Machine-learning estimates, not calculations

| formula | space group | system | theory | result |
|---|---|---|---|---|
| wurtzite GaN | P63mc | Sr on Ga's site next to a vacancy of N | estimated hybrid DFT (HSE06) | binding energy (positive if they attract) (Sr_Ga(0) + v_N(+2) → Sr_Ga–v_N(+2)) 2.73 eV |
| α-germanium | - | oxygen at an interstitial site paired with lithium at an interstitial site | ML-hybrid DFT (HSE06) | binding energy (positive if they attract) (Fermi level at the conduction band's bottom) 0.38 eV |
| zirconium silicate (ZrSiO4) | I41/amd | beryllium at an interstitial site paired with a substitutional tin impurity at the zirconium site | ML-predicted hybrid DFT (HSE06) | binding energy (positive if they attract) (Sn_Zr(0) + Be_i(0) → Sn_Zr–Be_i(0)) 2.3 eV |
| zinc-blende GaP | F-43m | F on P's site next to a vacancy of P | ML-predicted hybrid DFT (HSE06) | binding energy (positive if they attract) (F_P(+1) + v_P(-1) → F_P–v_P(0)) 1.31 eV |
| β-Si3N4 | P63/m | C on N's site next to Ta on Si's site | ML-hybrid DFT (HSE06) | binding energy (positive if they attract) (C_N(-1) + Ta_Si(-1) → C_N–Ta_Si(-2)) -0.55 eV |
| cubic diamond (carbon) | - | copper at an interstitial site paired with substitutional oxygen | ML-estimated hybrid DFT (HSE06) | binding energy (positive if they attract) (between neutral defects) 3.38 eV |
| α-quartz SiO2 | P3221 | B on Si's site next to O on Si's site | ML-predicted hybrid DFT (HSE06) | binding energy (positive if they attract) (Fermi level at the valence band's top) 1.07 eV |
| alpha-alumina | R-3c | interstitial oxygen paired with a substitutional carbon impurity at the oxygen site | surrogate hybrid DFT (HSE06) | binding energy (positive if they attract) (C_O(+2) + O_i(0) → C_O–O_i(+2)) 3.93 eV |
| 4H-silicon carbide | - | iron at an interstitial site paired with a substitutional antimony impurity at the carbon site | ML-hybrid DFT (HSE06) | binding energy (positive if they attract) (between neutral defects) 0.25 eV |
| rock-salt magnesium oxide | - | manganese at an interstitial site paired with a substitutional titanium impurity at the magnesium site | ML-hybrid DFT (HSE06) | binding energy (positive if they attract) (between neutral defects) 0.73 eV |
| cubic calcium fluoride | - | vacant fluorine site paired with a substitutional carbon impurity at the fluorine site | estimated hybrid DFT (HSE06) | binding energy (positive if they attract) (C_F(0) + v_F(+1) → C_F–v_F(+1)) 0.8 eV |
| wurtzite aluminum nitride | P63mc | substitutional niobium impurity at the aluminum site paired with a substitutional chlorine impurity at the nitrogen site | ML-estimated hybrid DFT (HSE06) | binding energy (positive if they attract) (Cl_N(0) + Nb_Al(0) → Cl_N–Nb_Al(0)) 2.03 eV |